Estimated by a model fitted to DFT

{"formula": "I4/mmm Ba2HfS4(001) on Pn-3m SiC2N4(100)", "xc": "ML-predicted r2SCAN+rVV10", "ideal work of separation [J/m^2]": 0.53}
{"formula": "P63mc PbI2(0001) [4H polytype] on R-3m Ba3Nb2O8(0001)", "xc": "ML-predicted r2SCAN+rVV10", "ideal work of separation [J/m^2]": 0.22}